These calculated values have been blurred a little, so none is exact.

The approximate r²SCAN number for the energy of segregation to the interface from within GaAs of substitutional Ge on the Al or Ga site at the AlAs/GaAs(001) heterointerface (at a coverage of 1.56 × 10¹⁴ atoms cm⁻²) is 0.0 eV.
Going by approximate r²SCAN, the energy of segregation to the interface from within Si₀.₇₅Ge₀.₂₅ for the Si/Si₀.₇₅Ge₀.₂₅(001) heterojunction with Na incorporated interstitially at the interface (at a coverage of 0.83 × 10¹⁴ atoms cm⁻²) (remark: the alloy is an ordered stand-in) should be -0.02 eV.
With exchange and correlation described by approximate r²SCAN, the energy of segregation to the interface from within Si₀.₅Ge₀.₅ for H as an interstitial at the interface of Si0.5Ge0.5 on Ge(001) (1.55×10¹⁴ per cm²) (remark: the alloy is an ordered stand-in) is 0.02 eV.
Estimated energy of segregation to the interface from within In₀.₅Ga₀.₅As for substitutional S on the As or P site at the In₀.₅Ga₀.₅As/InP(001) heterointerface (at a coverage of 1.43 × 10¹⁴ atoms cm⁻²) (approximate r²SCAN): -0.1 eV.
The entry for Pb in place of Ge or Si at the interface of Ge on Si(001) (1.69×10¹⁴ per cm²) records the approximate r²SCAN E(impurity at interface) − E(impurity in bulk Ge) as about 0.00 eV.
In the case of Si₀.₅Ge₀.₅ on (111) Si with Tl substitution for either Ge or Si at the interface (at a coverage of 1.95 × 10¹⁴ atoms cm⁻²) (remark: the alloy is an ordered stand-in), the E(impurity at interface) − E(impurity in bulk Si) from approximate HSE06 is about -0.26 eV.
This section concerns Se incorporated on Ge or Si sites at the boundary between the Ge layer and the underlying Si(111) (at a coverage of 1.95 × 10¹⁴ atoms cm⁻²), whose E(impurity at interface) − E(impurity in bulk Ge) in approximate HSE06 is about -0.2 eV.
In approximate r²SCAN, the energy of segregation to the interface from within GaN associated with S in place of N at the interface of In0.25Ga0.75N on GaN(0001) (2.85×10¹⁴ per cm²) is about -0.48 eV.
If you need the energy of segregation to the interface from within Al₀.₂₅Ga₀.₇₅As for N in place of As at the interface of Al0.25Ga0.75As on GaAs(001) (1.56×10¹⁴ per cm²), approximate r²SCAN gives -0.01 eV.
Result for substitutional B on the Al or In site at the In₀.₅Al₀.₅As/InP(001) heterointerface (at a coverage of 1.43 × 10¹⁴ atoms cm⁻²), approximate HSE06 level, energy of segregation to the interface from within In₀.₅Al₀.₅As: -0.3 eV.
The short answer is that the approximate HSE06 energy of segregation to the interface from within GaAs for substitutional Cd on the Ga or In site at the In₀.₂₅Ga₀.₇₅As/GaAs(001) heterointerface (at a coverage of 1.56 × 10¹⁴ atoms cm⁻²) is -0.18 eV.
For the energy of segregation to the interface from within GaAs for Bi in place of As at the interface of In0.25Ga0.75As on GaAs(001) (1.56×10¹⁴ per cm²), the approximate HSE06 value is -0.1 eV.
Entry for interstitial F at the GaAs/Ge(001) interface (at a coverage of 0.78 × 10¹⁴ atoms cm⁻²): approximate r²SCAN energy of segregation to the interface from within GaAs = -0.2 eV.
Next is interstitial H at the GaP/Si(001) interface (at a coverage of 1.69 × 10¹⁴ atoms cm⁻²), where approximate r²SCAN puts the E(impurity at interface) − E(impurity in bulk Si) at 0.00 eV.
If approximate r²SCAN is used for substitutional O on the N site at the In₀.₂₅Ga₀.₇₅N/GaN(0001) interface (at a coverage of 0.95 × 10¹⁴ atoms cm⁻²), the resulting energy of segregation to the interface from within GaN is about -0.48 eV.
